Values estimated by a neural network for possibly hypothetical materials (not first-principles results).

With ML-r²SCAN+rVV10, we obtain for a β′-TaRu (101)/tetragonal Cu₂ZnSnSe₄ (100) stack (remark: this method failed a lab check) a work of interfacial separation of 2.38 J/m2.
Calculations on amorphous aluminum-tungsten-gallium-tellurium (23 at.% Al, 17 at.% W, 11 at.% Ga and 49 at.% Te) with ML-r2SCAN (remark: a learned potential made the glass) yield a zero-frequency dielectric constant of 15.6.
With ML-r2SCAN, we obtain for VNb₆Ge (I4/mmm, no. 139) a modulus of rigidity of 53 GPa.
Calculations on the (10-14) surface of In3SSe3 (R-3) with ML-r²SCAN+rVV10 yield a work function of 4.81 eV.
Calculations on an amorphous SiO₂/HfO₂ gate stack with 75% Ta–25% P oxide dipole layer with ML-r2SCAN (remark: a learned potential made the glass; this method failed a lab check; the HfO2 is largely crystalline) yield a ΔVt of -0.307 V.
Calculations on a-Sn₂₄.₃Hf₄.₅In₄.₅Ga₁O₆₅.₈ with ML-r²SCAN+rVV10 (remark: a learned potential made the glass) yield a volumetric mass density of 6.97 g cm⁻³.
Calculations on VThN₃ (C2/c, no. 15) with ML-r2SCAN (remark: without LO-TO splitting) yield an ω_max(Γ) of 930 cm^-1.
Calculations on tungsten-niobium-boron metallic glass (62 at.% W, 13 at.% Nb and 25 at.% B) with ML-r2SCAN (remark: a learned potential made the glass) yield a volumetric mass density of 15.39 g cm⁻³.
With ML-r²SCAN with HSE06 band edges, we obtain for O-terminated diamond (110) with a NbMnGe overlayer (remark: this method failed a lab check) a ΦBn of 3.55 eV.
Calculations on Cs2UO2(NO3)4 (P21/c) with ML-r2SCAN yield a r2SCAN electronic dielectric constant of 2.48.
Calculations on amorphous antimony-tellurium-selenium-sulfur (60 at.% Sb, 14 at.% Te, 19 at.% Se and 7 at.% S) with ML-r²SCAN+rVV10 (remark: a learned potential made the glass) yield an elastic modulus (E) of 24.9 GPa.
With ML-r2SCAN, we obtain for La2MgSnO6 (P21/c) an electron effective mass m* of 0.71 m₀.
Calculations on PuCa₂KTe₅S (P3, no. 143) with ML-r2SCAN yield an electron effective mass m* of 11.0 m₀.
Calculations on K2GdSb4O12F (C2/m) with ML-r²SCAN+rVV10 yield an estimated band gap of 2.53 eV.
With ML-r2SCAN, we obtain for Mn and Na on each other's sites in NaMnTe2 (P-3m1) (charge: 0) an antisite pair formation energy (nearby sites) of 0.73 eV.
Calculations on the point defect Hᵢ in TeS₂ (R-3m, no. 166) (growth conditions giving the lowest defect formation energy) with ML-r²SCAN+rVV10 with HSE06 band edges (remark: further charges may be stable) yield a defect formation energy with EF halfway between the VBM and CBM of 0.41 eV.
Calculations on amorphous Mg0.7La0.3O1.59N0.18 on monolayer WS2 with ML-r²SCAN with hybrid band edges (remark: a learned potential made the glass; this method failed a lab check) yield a conduction-band offset ΔEc (Mg₀.₇La₀.₃O₁.₅₉N₀.₁₈ relative to WS₂) of 2.76 eV.
Calculations on the Ti (11-20)–1L MoS₂ interface with ML-r²SCAN+rVV10 with HSE06 band edges (remark: this method failed a lab check) yield a ΦBn of 1.14 eV.
Calculations on PtAs2O6F2 (P-3) with ML-HSE06 yield an estimated band gap of 3.94 eV.
Calculations on the point defect Ho_{Zn} in ZnGeAs₂ (I-42d, no. 122) with ML-r²SCAN with HSE06 band edges (remark: further charges may be stable; 4f levels left out) yield a (+/0) donor level above the valence band of 1.02 eV.
With ML-r²SCAN with HSE06 band edges, we obtain for Tb on AlGaN2(10-10) (remark: this method failed a lab check; 4f levels left out) a ΦBn of 1.58 eV.
Calculations on the (011) surface of NbUN₂ (Pnma, no. 62) with ML-r2SCAN yield a surface energy per unit area of 2.09 J/m2.
With ML-r2SCAN, we obtain for Ga₈In₃Ba₃ (Immm, no. 71) an estimated band gap of 0.00 eV.
Calculations on VPO5 (P212121) with ML-r2SCAN yield a low-frequency dielectric constant of 14.3.